Estimated by a model fitted to DFT

Task: estimate the surrogate r2SCAN+rVV10 result for Pm-3n Nb3Sn(111) on P63/mcm Ti5Si3(0001).
Answer: ideal work of separation (W_sep) 4.18 J m⁻²

Q: What does surrogate r2SCAN+rVV10 give for I41/amd Mo2N(101) on Fd-3m MgCu2(100)?
A: The ideal work of separation (W_sep) is 3.66 J m⁻².

Task: estimate the surrogate r2SCAN+rVV10 result for the Ta2Ni (101) (I4/mcm)/Cu6Sn5 (100) (C2/c) interface.
Answer: ideal work of separation (W_sep) 3.53 J m⁻²

Task: estimate the surrogate r2SCAN+rVV10 result for Pb (001) deposited on AlPO4 (10−12) (remark: this method failed a lab check: a work of adhesion's change between two substrates).
Answer: separation work 0.25 J m⁻²